Task: estimate the ML-r²SCAN result for substitutional Al in Ge in No. 4 (remark: further charges may be stable).
Answer: ε(0/-1) − Ev 0.0 eV

Q: What does ML-r²SCAN with HSE06 band edges give for antisite O on the Ge sublattice in GeO2 in No. 122 (remark: further charges may be stable)?
A: The ε(0/-1) − Ev is 3.6 eV.